These calculated values have been blurred a little, so none is exact

| Formula | System | Functional | E_bind (isolated defects minus complex) for F_O^{1-} + H_i^{1-} ⇌ (F_O–H_i)^{2-} [eV] |
|---|---|---|---|
| m-hafnium oxide | substitutional F on the O site next to a H interstitial defect | approximate HSE06 | 0.48 |